Estimated by a model fitted to DFT

Formula & Symmetry & Case & Method & Result \\
\hline
monoclinic HfO2 & - & interstitial nitrogen beside interstitial copper & estimated HSE06 & stabilization energy of the pair in Cu_i(+1) + N_i(+1) → Cu_i–N_i(+2) 0.48 eV \\
bulk hexagonal BN & - & Ga occupying one N site directly beside the Mg_B substitutional defect & ML-estimated HSE06 & binding energy for Ga_N(-2) + Mg_B(-1) → Ga_N–Mg_B(-3) -0.85 eV \\
silicon & - & Sb replacing a Si atom next to a Li_i interstitial & surrogate HSE06 & binding energy of the neutral pair -0.1 eV \\
2H-tungsten diselenide & - & vanadium interstitial defect adjacent to tungsten-site lithium & estimated HSE06 hybrid DFT & complex binding energy for neutral defects (positive means attraction) 3.57 eV \\
monoclinic ZrO2 & P21/c & interstitial C in the first coordination shell of the Sb-on-Zr substitution & ML-predicted HSE06 & binding energy (positive if they attract) (Sb_Zr(-1) + C_i(0) → Sb_Zr–C_i(-1)) 1.15 eV \\
bromellite (BeO) & - & V_Be defect in the first coordination shell of the Zr_Be substitutional defect & ML-predicted HSE06 & binding energy (attraction positive) for Zr_Be(+2) + v_Be(-1) → Zr_Be–v_Be(+1) 2.16 eV \\
wurtzite ZnO & - & single Y atom replacing Zn paired with Na on the Zn sublattice at nearest-neighbour distance & ML-predicted HSE06 & energy gain upon Na_Zn(-1) + Y_Zn(+1) → Na_Zn–Y_Zn(0) 0.5 eV \\
4H-SiC & - & F at a C site next to a Be interstitial & ML-estimated HSE06 & binding energy (positive if they attract) (F_C(+1) + Be_i(+1) → F_C–Be_i(+2)) 1.18 eV \\
alpha-Al2O3 & R-3c & N substituting for O next to a Li_i interstitial & estimated HSE06 & binding energy (attraction positive) for N_O(+1) + Li_i(+1) → N_O–Li_i(+2) -0.17 eV \\
zinc-blende GaAs & F-43m & complex of a La atom occupying a Ga site and a F interstitial & ML-HSE06 & binding energy (positive if they attract) (Fermi level at mid-gap) 0.45 eV \\
tetragonal HfSiO$_{4}$ & I4$_{1}$/amd & Hf monovacancy paired with interstitial vanadium & ML-estimated HSE06 hybrid DFT & pairing energy (V$_{\mathrm{Hf}}$′′′′ + vanadium$_{\mathrm{i}}^{••}$ ⇌ (V$_{\mathrm{Hf}}$–vanadium$_{\mathrm{i}}$)′′, positive means attraction) 4.89 eV \\
zinc-blende InP & F-43m & As replacing an In atom paired with a Cr atom at an interstitial site & ML-predicted HSE06 & charge-conserving binding energy for As_In(0) + Cr_i(0) → As_In–Cr_i(0) 0.8 eV \\
cuprite Cu2O & - & Be-on-Cu substitution paired with one S atom in place of a host O atom at nearest-neighbour distance & ML-estimated HSE06 & energy gain upon Be_Cu(-1) + S_O(0) → Be_Cu–S_O(-1) 0.3 eV \\
zinc-blende AlAs & F-43m & Re on Al's site next to interstitial C & ML-HSE06 & binding energy (Fermi level at the conduction band's bottom) 0.9 eV \\
α-quartz SiO2 & P3221 & nearest-neighbor pair of Se on the O site and B in place of one Si atom & surrogate HSE06 & defect-pair binding energy for B_Si(0) + Se_O(0) → B_Si–Se_O(0) 2.38 eV \\
cubic diamond (C) & - & one N atom in an interstitial position next to P at a site normally held by C & ML-HSE06 & pair binding energy (P_C(+1) + N_i(-1) → P_C–N_i(0)) 1.84 eV \\